Learned estimates of DFT results for possibly hypothetical materials (not simulated directly):

ML-r²SCAN+rVV10 and r²SCAN run on Bi2La4Te9 [Pnma, orthorhombic] finished: strongest infrared line = 101 cm-1
ML-r²SCAN+U run on MnAgO3 [Cmmm, orthorhombic] finished: spin polarisation at Fermi level = 66 %